- amorphous Ge<sub>41</sub>Se<sub>18</sub>Sb<sub>9</sub>Te<sub>32</sub>: ML-r²SCAN with HSE06's shift (remark: a learned potential made the glass; this method failed a lab check) estimated Tauc bandgap E<sub>g</sub> 0.5 eV
- HgBaS2 (space group Cc): ML-r2SCAN ε(0) 13
- Mg2Ti2WSiO10 (space group C2), (100) surface: ML-r2SCAN ionization potential 4.0 eV
- Hg<sub>0.125</sub>Mg<sub>0.875</sub>S<sub>0.75</sub>Te<sub>0.25</sub>/Al<sub>0.75</sub>Ga<sub>0.25</sub>As<sub>0.4375</sub>Sb<sub>0.5625</sub> (substrate: AlP<sub>0.3125</sub>Sb<sub>0.6875</sub>(001)): ML-HSE06 + SOC (remark: this method failed a lab check) conduction band step from the first layer to the second layer 0.5 eV
- Sc<sub>6</sub>PtSe<sub>5</sub> (space group C2/m, no. 12): ML-r2SCAN E<sub>form</sub> -1.8 eV atom⁻¹
- NiGaZnMn (space group F-43m): ML-r2SCAN Drude plasma frequency 6.5 eV
- Y5SiSb (space group P4/mmm): ML-r2SCAN estimated bandgap energy 0.0 eV
- BiCa<sub>3</sub>N (space group Pm-3m, no. 221), O<sub>N</sub>, at the defect's most favorable μ limit: ML-r²SCAN with HSE06 band edges (remark: further charges may be stable) formation energy for E<sub>F</sub> in the middle of the band gap -0.6 eV
- GaCr<sub>4</sub>MnSm<sub>3</sub>S<sub>13</sub> (space group C2/m, no. 12): ML-r2SCAN directionally averaged lattice thermal conductivity κ<sub>l</sub> at 300 K for a monoisotopic composition (Peierls–Boltzmann equation, r2SCAN) 2.9 W/m-K
- Rh<sub>2</sub>Sb/AlGaSb<sub>2</sub>(001): ML-r²SCAN with HSE06 band edges (remark: this method failed a lab check) φ<sub>Bn</sub> 0.5 eV
- Cd2MgUO6 (space group P21/c), (10-1) surface: ML-r2SCAN ionization potential 6.3 eV
- HfCdN<sub>2</sub> (space group I-42d, no. 122), (101) slab: ML-r2SCAN E<sub>surf</sub> 1.9 J/m²
- ZrFeSbO<sub>6</sub> (space group P312, no. 149), (0001) slab, from the bulk band edges: ML-r2SCAN ionization potential 8.5 eV
- HfRh<sub>3</sub>/CdZnTe<sub>2</sub>(110): ML-r2SCAN interfacial energy 0.7 J/m²
- Nb(110) on SrSnO3(001) (orthorhombic perovskite structure): ML-r²SCAN+rVV10 (remark: this method failed a lab check) interface separation energy 3.6 J/m²
- Fe<sub>2</sub>AgF<sub>7</sub> (space group P-1, no. 2): ML-r2SCAN K<sub>0</sub> 54 GPa
- Ti6Pt2Zn (space group Immm), (011) surface: ML-r2SCAN vacuum work function 4.0 eV
- Hg<sub>0.625</sub>Cd<sub>0.375</sub>Te/Zn<sub>0.1875</sub>Cd<sub>0.0625</sub>Mg<sub>0.75</sub>Te (substrate: CdTe(110)): ML-HSE06 + SOC (remark: this method failed a lab check) conduction band step from the first layer to the second layer 1.4 eV
- Cr<sub>12</sub>Gd<sub>8</sub>C<sub>3</sub>Se<sub>3</sub>N<sub>11</sub> (space group P4/mmm, no. 123): ML-r2SCAN K<sub>0</sub> 145 GPa
- Fe<sub>4</sub>MnTi (space group P3m1, no. 156): ML-HSE06 estimated bandgap energy 0.0 eV
- VFeON (space group P4/mmm, no. 123): ML-r2SCAN E<sub>form</sub> -1.2 eV atom⁻¹
- Cu<sub>2</sub>Cd<sub>3</sub>Mg<sub>2</sub>GeSe<sub>8</sub> (space group P-1, no. 2), (001) slab, from the bulk band edges: ML-HSE06 ionization potential 5.8 eV
- ZnCa3CoO6 (space group Pna21), (010) surface: ML-r2SCAN ΔE<sub>ads</sub>(OH) at the r²SCAN level 0.4 eV
- Cd<sub>3</sub>MgCa<sub>4</sub>K<sub>8</sub>As<sub>8</sub> (space group P2<sub>1</sub>/c, no. 14): ML-r²SCAN+rVV10 average electron effective mass 0.20 m_e